Output of a DFT surrogate for possibly hypothetical materials

Q: What does ML-r²SCAN give for HfNb3V8 (space group P3m1)?
A: The ΔE_f is -0.01 eV per atom.

Q: What does ML-r²SCAN give for C22H28K2O14 (space group P-1) (remark: without LO-TO splitting)?
A: The highest phonon wavenumber at q = 0 (without LO–TO splitting) is 3456 1/cm.

Q: What does ML-DD-RSH-CAM give for a N atom occupying an O lattice site (NO) in BaLa2PtO5 (space group P4/mbm, tetragonal) (remark: further charges may be stable)?
A: The transition level ε(0/-1) measured from the VBM is 2.13 eV.

Task: estimate the ML-r2SCAN+rVV10 result for the Pt3Sn (111)/NbC (110) (rock salt type) interface (remark: this method failed a lab check).
Answer: work of separation W_sep 3.61 J/m2

Task: estimate the ML-r2SCAN+rVV10 result for SrGaFe4SiAs4 (space group P-42m, tetragonal) (remark: without LO-TO splitting).
Answer: highest phonon wavenumber at q = 0 (without LO–TO splitting) 344 1/cm

Q: What does ML-r2SCAN with HSE06 band edges give for Si (001) with a Ta3B4 overlayer (remark: this method failed a lab check)?
A: The electron barrier height is 0.49 eV.

Q: What does ML-r²SCAN give for a (01-12) slab of Nb6Ga6Zn (space group R-3m, rhombohedral)?
A: The surface energy γ is 1.96 J/m2.

Q: What does ML-r²SCAN give for Re3Os on an amorphous ZrO2 substrate (remark: a learned potential made the glass; this method failed a lab check)?
A: The metal gate effective work function is 4.34 eV.

Q: What does ML-r2SCAN+rVV10 give for the P–S antisite pair in P2S3 (space group P21/c, monoclinic) (charge: 0)?
A: The site-exchange energy for two neighboring atoms is 2.53 eV.

Task: estimate the ML-r²SCAN result for the (010) surface of Nb2Cu3Bi (space group Cmmm).
Answer: surface energy γ 0.45 J/m2

Q: What does ML-r2SCAN+rVV10 give for amorphous Ca20Ga13Ge67 (remark: a learned potential made the glass)?
A: The Young's modulus E is 66 GPa.

Task: estimate the ML-r2SCAN with HSE06 band edges result for Si (111) with a RuO2 overlayer, with Te segregated at the interface (remark: this method failed a lab check).
Answer: electron barrier height 0.26 eV

Q: What does ML-r2SCAN+rVV10 give for Ca8SiC6Se (space group R3m, rhombohedral)?
A: The ΔE_f is -0.50 eV per atom.

Q: What does ML-r²SCAN give for a (122) slab of K2(NO3)(N3) (space group Amm2, orthorhombic)?
A: The surface energy γ is 0.21 J/m2.

Q: What does ML-r2SCAN with HSE06 band edges give for a La atom occupying a Sr lattice site (LaSr) in SrSnO3 (space group Pnma, orthorhombic) (remark: further charges may be stable)?
A: The transition level ε(+1/0) measured from the VBM is 3.52 eV.

Q: What does an ML model of a dielectric-dependent hybrid + SOC give for the LaAl0.25Sc0.75O3/LaGa0.75In0.25O3 heterojunction, strained to KTaO3 (001) (remark: this method failed a lab check)?
A: The VBM of LaAl0.25Sc0.75O3 relative to LaGa0.75In0.25O3 is 0.04 eV.